Surrogate-model predictions

At the ML-predicted HSE06 hybrid DFT level, the O-vacancy pair (Oᵢ–V_Hf) in monoclinic hafnium dioxide shows a binding energy of the complex (energy released on pairing) for n-type limit, E_F = E_c of -0.61 eV.